Neural-network predictions for materials that may not exist (not calculations).

tetragonal PdRh2Zr in P4/mmm, no. 123 | ML-r2SCAN meta-GGA | stiffness matrix element C11 311 GPa